cubic Ca3GeO (space group Pm-3m, #221); ML-r2SCAN meta-GGA; Debye characteristic temperature 489 K
LiLaF4 (space group I41/a), at 300 K; ML-r2SCAN meta-GGA; tunnelling contribution as a percentage of thermal conductivity 10.4
monoclinic C12H10O4S2 (space group C2/c, #15); ML-r2SCAN meta-GGA; Fröhlich α (electrons) 2.62
rhombohedral manganese tungsten oxide Mn3WO6 (space group R3, #146); ML-r²SCAN+U; predicted volumetric deformation potential of the energy gap 4.79 eV
orthorhombic CCl2F2 (space group Fdd2, #43); ML-r2SCAN meta-GGA; ratio of bulk to shear moduli (K/G) 2.12
In3CuO6 (space group Cm); ML-r2SCAN meta-GGA; ∂Eg/∂p 12 meV/GPa
triclinic La7Nb4BMo4O24 (100) surface (space group P-1, #2), from the bulk band edges; ML-r²SCAN+U; electron affinity χ 2.37 eV
orthorhombic Sr3Ca3Sb2As2 (space group Pbcn, #60); ML-r²SCAN+SOC; spin splitting ΔCB 0.0 meV
monoclinic sodium chromium oxide NaCrO2 (space group C2/m, #12); ML-r2SCAN meta-GGA; vibrational Helmholtz free energy at 50 K 68.6 meV/atom
orthorhombic V-Mo compound V11Mo (space group Immm, #71); ML-r2SCAN meta-GGA; electronic density of states at the Fermi level N(EF) 1.36 per eV per atom
P-6m2 TaN(10-10) on F-43m BeSe(110); ML-r²SCAN+rVV10; minimum interfacial distance 1.73 Å
monoclinic AgP3O8 (space group P21/m, #11); ML-r²SCAN+SOC; r2SCAN Eg w/ SOC 3.53 eV
monoclinic Sc2CuGeSi (space group C2/m, #12); ML-r2SCAN meta-GGA; density ρ 4.94 g cm⁻³
Li2CaSnGeTe4 (space group Cm); ML-r2SCAN meta-GGA; elastic modulus c11 62 GPa
rhombohedral ScV6Sb3O24 (space group R3, #146); ML-r²SCAN+U; magnetisation μ0M 0.005 T
triclinic C11H14O3 (space group P1, #1); ML-r²SCAN+rVV10 and r²SCAN; wavenumber of the most intense infrared band 2060 cm-1